These calculated values have been blurred a little, so none is exact

| compound | space group | system | theory | remark | result |
|---|---|---|---|---|---|
| MgO | Fm-3m | La interstitial in the +3 charge state, rock-salt | approximate HSE06 | In r2SCAN a form with the displaced host atom further from the guest, or the host further rearranged, lies up to 0.9 eV below the lowest compact form; The r2SCAN search in 128 sites also met a path whose top is at only about 2.7 eV | hopping barrier for long-range diffusion (in all three dimensions) 4.7 eV |
| GaP | F-43m | interstitial C diffusion, zinc-blende, charge 0 | approximate HSE06 | - | migration barrier (in all three dimensions) 0.63 eV |
| Au | Fm-3m | Zn on the Au site paired with a Au vacancy, fcc | approximate r2SCAN | - | migration energy (in all three dimensions) 0.3 eV |
| ZnS | F-43m | migration of interstitial Ru, zinc-blende, charge +2 | approximate r2SCAN | If the spin changes on the way, to 2 unpaired electrons, the barrier in r2SCAN in the smaller cell could be as low as 1.80 eV; If the spin changes on the way, to 4 unpaired electrons, the barrier in r2SCAN could be as low as 1.71 eV; If the spin changes on the way, to 4 unpaired electrons, the barrier in HSE06 could be as low as 1.87 eV | diffusion barrier (in all three dimensions) 2.33 eV |